At the ML-r2SCAN meta-GGA level, KNaTmNbO5 (space group P4/nmm) shows an average electron effective mass of 0.9 m0.

According to ML-r2SCAN meta-GGA, Mn4Ni2PtRh (space group P-4m2) has a plasma energy ħω_p of 3.5 eV.